The numbers that follow are not calculations or measurements: all are machine-learned estimates of what the specified method would give. Some random noise has been added.

For the segregation energy of one Bi atom in place of a host Ge atom placed at the a-Zr$_{0.8}$Sc$_{0.2}$O$_{1.9}$-on-Ge (001) interface (remark: an idealized interface; a learned potential made the glass), ML-r²SCAN yields about -0.1 eV.
Question: For Cr<sub>Ge</sub>-Zn<sub>Si</sub> in zincblende Si<sub>0.5</sub>Ge<sub>0.5</sub> (F-43m, no. 216, an ordered alloy), what is the binding energy of the complex (neutral defects, energy cost of separating the pair) in ML-HSE? Answer: 0.3 eV.
ML-r²SCAN segregation energy per atom (most stable interface position minus a position inside the semiconductor) for a substitutional Te atom at the boundary between Si (110) and a film of Ni$_3$Ge (remark: an idealized interface): -1.57 eV.
With exchange and correlation described by ML-HSE, the total vacancy-dopant binding energy for a vacant site bordered by two Se and two Te in substitutional positions in α-Ge (remark: all defects neutral) is 9.3 eV.
Going by ML-r²SCAN+rVV10, the relaxed interfacial work of separation for Cu (001) in contact with WC-terminated W$_2$C (110) across an interface containing P at a dose of 1.3e15 cm^-2 (remark: this method has passed no lab check, and failed one on pairs that react) should be 1.98 J/m^2.
The table lists the ML-HSE binding energy (positive if they attract) (between neutral defects) for an interstitial titanium atom next to carbon substituting for arsenic in AlAs as 2.3 eV.
Using ML-r²SCAN, we find that the interface segregation energy (referenced to the dopant inside the semiconductor, negative if the best interface site attracts it) for the Bi_Si substitutional defect at the ZrAg (relaxed from COD 1509569)/Si (001) interface (remark: an idealized interface) is about -1.40 eV.
ML-r²SCAN | one Cl atom in an interstitial position at the interface that Si (001) forms with Er (remark: an idealized interface) | dopant segregation energy (best interface site relative to the semiconductor interior, negative if the interface is preferred) | -5.7 eV
The predicted film-substrate work of separation (including relaxation, with the impurity remaining on the surface where it is more stable) for an interface holding 11.5 atoms/nm² of H between Sc (0001) and B-terminated ZrB$_2$ (0001) (remark: this method has passed no lab check, and failed one on pairs that react), using ML-r²SCAN+rVV10, is about 7.0 J/m^2.
Note on CuPd (110) bonded to ZnGa$_2$O$_4$ (001) with F at 8.7 atoms per nm² in between (remark: not checked against measurements): work of separation (relaxed separated slabs minus the joined interface, per unit area, with the impurity on its preferred side) with ML-r²SCAN is 1.1 J/m^2.
For Sr on Ca's site next to interstitial Pt in CaF2 (Fm-3m), the pair binding energy (neutral defects, isolated defects minus complex) at the ML-HSE level of theory is 1.14 eV.
In ML-r²SCAN, the bulk-to-interface transfer energy (dopant energy at the best interface site minus that in the semiconductor) associated with interstitial B at the Si (001) face beneath a layer of a-Zn$_{0.7}$Zr$_{0.3}$O$_{1.3}$ (remark: an idealized interface; a learned potential made the glass) is -2.9 eV.
The table lists the ML-HSE association energy (neutral pair from neutral constituents, positive means attraction) for interstitial Fe next to interstitial Ta in zinc-blende SiGe (F-43m, an ordered alloy) as 1.54 eV.
